{"formula": "amorphous B76Ni24 oxide", "xc": "ML-r²SCAN+rVV10", "remark": "a learned potential made the glass", "mass per unit volume [g cm⁻³]": 2.5}
{"formula": "BeCd3S4", "sg": "P-43m", "xc": "ML-r²SCAN", "K_0 [GPa]": 68}